Values estimated by a neural network for materials that may not exist (not calculations).

BaOHCl in I4_1/amd by ML-r²SCAN → ionic dielectric constant 6.3
In3I2Cl in I4/mmm by ML-r²SCAN and r²SCAN+rVV10 → ionic dielectric constant 26.2
TiRb2Ge3O9 in P6_3/m by ML-r²SCAN → ionic dielectric constant 8.1
ScCuO2 in C2 by ML-r²SCAN → ionic dielectric constant 7.1
Fr2TeO4 in Pnma by ML-r²SCAN → ionic dielectric constant 4.8
InAl4PSe10S3 in P2_1 by ML-r²SCAN and r²SCAN+rVV10 → ionic dielectric constant 2.33
K3InF6 in R-3c by ML-r²SCAN → ionic dielectric constant 3.94
SnCa2GeTe4 in Imma by ML-r²SCAN and r²SCAN+rVV10 → ionic dielectric constant 72
CaB2F8 in C2/m by ML-r²SCAN → ionic dielectric constant 2.34
Ca5Sn3Se13S in P63/m by ML-r²SCAN → ionic dielectric constant 8.3
CuIrK2H6 in P-3m1 by ML-r²SCAN → ionic dielectric constant 3.67
Pb3CrZn6CaF24 in P-31m by ML-r²SCAN → ionic dielectric constant 11.1
NbO5As in P4/n by ML-r²SCAN → ionic dielectric constant 9.7
AgAl2AsSe2 in I-4m2 by ML-r²SCAN → ionic dielectric constant 2.21
CaScPuO6 in P-31c by ML-r²SCAN+U and HSE06 → ionic dielectric constant 10.3
W2BiCuO8 in P-43m by ML-r²SCAN → ionic dielectric constant 50
ordered Cd0.75Mg0.25Te in I-42m by ML-r²SCAN and r²SCAN+rVV10 → ionic dielectric constant 2.81
FeGeBi2O6 in P-1 by ML-r²SCAN+U and HSE06 → ionic dielectric constant 38.6
SnGa2Sc2MgO9 in P-1 by ML-r²SCAN → ionic dielectric constant 8.8
La2Fe2PWO11 in P4_3 by ML-r²SCAN and HSE06 → ionic dielectric constant 15.6
LaCr3B4O12 in R32 by ML-r²SCAN+U and HSE06 → ionic dielectric constant 7.2
LiLaP4O12 in C2/c by ML-r²SCAN+U and HSE06 → ionic dielectric constant 3.76
Rb2PtH4 in P42/mnm by ML-r²SCAN → ionic dielectric constant 2.88
Sr2Ga2TiO7 in P21 by ML-r²SCAN → ionic dielectric constant 7.5